Machine-learning estimates, not calculations

At the estimated HSE06 level, the Be_{Ga}-Mn_{i} associate in alpha-gallium(III) nitride (remark: shallow levels aren't counted) shows an ε(0/+) − Ev of 2.21 eV. At the ML-estimated HSE06 level, the Ga_{Mg}-Zr_{Mg} associate in cubic magnesia (MgO) [Fm-3m] shows a complex binding energy ((Ga_{Mg}–Zr_{Mg})^••• from Ga_{Mg}^• + Zr_{Mg}^••, positive means attraction) of -0.71 eV. At the estimated HSE06 level, the C_{As}-Sn_{B} associate in c-boron arsenide shows a complex binding energy (Fermi energy at mid-gap, positive means attraction) of 1.19 eV. At the surrogate HSE06 level, the Si_{Cu}-Cl_{i} associate in cuprite dicopper oxide shows a complex binding energy (neutral pair from neutral constituents, positive means attraction) of 1.59 eV. At the estimated HSE06 level, the Co_{i}-Si_{i} associate in c-silicon shows a complex binding energy ((Co_{i}–Si_{i})^× from Co_{i}^× + Si_{i}^×, positive means attraction) of 1.56 eV. At the ML-predicted HSE06 level, interstitial sulfur (S_{i}) diffusion in rhombohedral lanthanum aluminum oxide (q = -2) shows a migration barrier of 1.29 eV. At the estimated HSE06 level, the Si_{C}-Ni_{i} associate in 4H-silicon carbide shows a complex binding energy ((Si_{C}–Ni_{i})′ from Si_{C}^× + Ni_{i}′, positive means attraction) of 0.48 eV. At the ML-HSE06 level, interstitial copper (Cu_{i}) diffusion in α-quartz silicon dioxide (q = 0) shows a migration barrier of 0.13 eV. According to estimated r²SCAN, interstitial palladium (Pd_{i}) diffusion in bixbyite indium sesquioxide (q = +4) has a migration barrier of 1.87 eV. At the ML-HSE06 level, the Ba_{Hf}-La_{Hf} associate in monoclinic hafnium dioxide [P2_1/c] shows a complex binding energy ((Ba_{Hf}–La_{Hf})^• from Ba_{Hf}^• + La_{Hf}^×, positive means attraction) of 0.46 eV. According to surrogate HSE06, the Ca_{Ti}-Cl_{O} associate in anatase titania [I4_1/amd] (remark: shallow levels aren't counted) has an ε(-/+) − Ev of 1.35 eV. At the estimated HSE06 level, the Na_{In}-Sn_{Ga} associate in monoclinic IGZO (InGaZnO4) [P2/m] (modeled as an ordered alloy) shows a complex binding energy (neutral pair from neutral constituents, positive means attraction) of 2.81 eV. According to ML-predicted HSE06, the C_{N}-I_{N} associate in h-boron nitride [P6_3/mmc] has a complex binding energy ((C_{N}–I_{N})^• from C_{N}′ + I_{N}^••, positive means attraction) of 2.29 eV. According to ML-estimated HSE06, the N_{Ge}-O_{i} associate in zinc-blende Si0.5Ge0.5 (modeled as an ordered alloy) has a complex binding energy ((N_{Ge}–O_{i})^• from N_{Ge}^• + O_{i}^×, positive means attraction) of 0.81 eV. According to surrogate r²SCAN, interstitial tin (Sn_{i}) diffusion in zinc-blende ZnSe (q = +2) has a migration barrier of 1 eV. According to estimated HSE06, the Ge_{Sr}-V_{Ti} associate in antiferrodistortive strontium titanium oxide has a complex binding energy (Fermi level at the host's own trapped hole's level, positive means attraction) of 0.44 eV. At the ML-HSE06 level, In on Si's site next to La on Si's site in Si2N2O [Cmc21] (remark: shallow levels aren't counted) shows an ε(-/0) − Ev of 1.51 eV. At the ML-estimated HSE06 level, the B_{La}-Mg_{La} associate in hexagonal lanthanum(III) oxide [P-3m1] (remark: shallow levels aren't counted) shows an ε(-/+) − Ev of 1 eV. At the ML-HSE06 level, the Be_{Al}-Cu_{i} associate in α-aluminium oxide (remark: shallow levels aren't counted) shows an ε(2-/0) − Ev of 7.64 eV. At the surrogate HSE06 level, interstitial zinc (Zn_{i}) diffusion in diamond-cubic carbon (q = +2) shows a migration barrier of 1.38 eV. At the ML-estimated r²SCAN level, diffusion of silicon-site indium via silicon vacancies in fluorite-type nickel disilicide shows a migration barrier of 2.18 eV. At the ML-estimated HSE06 level, the B_{Zr}-N_{O} associate in monoclinic zirconium oxide [P2_1/c] (remark: shallow levels aren't counted) shows an ε(2+/3+) − Ev of 1.71 eV. According to estimated HSE06, the W_{Ga}-F_{i} associate in β-gallia [C2/m] (remark: shallow levels aren't counted) has an ε(+/2+) − Ev of 2.17 eV. At the surrogate r²SCAN level, interstitial carbon (C_{i}) diffusion in β-silicon nitride (q = +2) shows a migration barrier of 1 eV. At the surrogate HSE06 level, interstitial bromine (Br_{i}) diffusion in diamond-cubic germanium (q = -1) shows a migration barrier of 1.23 eV. According to ML-predicted HSE06, the Li_{Zr}-Y_{Si} associate in zircon (ZrSiO4) (remark: shallow levels aren't counted) has an ε(4-/3-) − Ev of 2.66 eV. According to estimated HSE06, the O_{As}-O_{As} associate in zinc-blende gallium(III) arsenide [F-43m] has a complex binding energy ((O_{As}–O_{As})^•• from O_{As}^• + O_{As}^•, positive means attraction) of 0.16 eV. According to surrogate HSE06, the N_{S}-P_{W} associate in 2H-tungsten disulphide [P6_3/mmc] (remark: shallow levels aren't counted) has an ε(2-/-) − Ev of 0.8 eV. At the ML-HSE06 level, the Si_{As}-Li_{i} associate in CuAu-I ordered In0.5Ga0.5As [P-4m2] (modeled as an ordered alloy) shows a complex binding energy ((Si_{As}–Li_{i})^× from Si_{As}′ + Li_{i}^•, positive means attraction) of 0.38 eV. According to ML-estimated HSE06, interstitial zinc (Zn_{i}) diffusion in zinc-blende aluminum arsenide (q = 0) has a migration barrier of 0.87 eV. According to surrogate HSE06, Co migration by the interstitial mechanism in ZnO [P63mc] (wurtzite, charge +1) has a migration barrier of 0.74 eV. At the ML-predicted HSE06 level, the F_{S}-Re_{Mo} associate in 2H-molybdenum(IV) sulfide [P6_3/mmc] shows a complex binding energy (neutral pair from neutral constituents, positive means attraction) of 0.39 eV.